# Approximate values from a learned model for possibly hypothetical materials (not simulated directly)

ML-DFT-r2SCAN run on rhombohedral GaCu6Ca2Si in R-3m, No. 166 finished: Drude plasma frequency = 4.25 eV
ML-DFT-r2SCAN run on monoclinic IrRh5Zr4 in C2/m, No. 12 finished: Drude plasma frequency = 3.23 eV
ML-DFT-r2SCAN run on monoclinic Mo2Ni2NbTa in C2/m, No. 12 finished: Drude plasma frequency = 3.57 eV
ML-DFT-r2SCAN run on orthorhombic Al8Co3Hf3 in Pmma, No. 51 finished: Drude plasma frequency = 2.22 eV
ML-DFT-r2SCAN run on Y12Cr4Cu15As27 in C2/m finished: Drude plasma frequency = 2.39 eV
ML-DFT-r2SCAN run on monoclinic SnAl6Ag2 in C2/m, No. 12 finished: Drude plasma frequency = 7.49 eV
ML-DFT-r2SCAN run on monoclinic Al2Au2Zn7 in C2/m, No. 12 finished: Drude plasma frequency = 6.43 eV
ML-DFT-r2SCAN run on tetragonal HfTi4C5 in I4/m, No. 87 finished: ħω_p (r²SCAN) = 3.73 eV
ML-DFT-r2SCAN run on tetragonal HgIr2Zr2 in P4/mbm, No. 127 finished: Drude plasma frequency = 4.02 eV
ML-DFT-r2SCAN run on Mg3Rh2Si in Fd-3m finished: Drude plasma frequency = 3.08 eV
ML-DFT-r2SCAN run on La4CoSc2 in C2/m finished: ħω_p (r²SCAN) = 2.38 eV
ML-r2SCAN+rVV10 run on monoclinic IrGeS3 in P21/m, No. 11 finished: Drude plasma frequency = 1.99 eV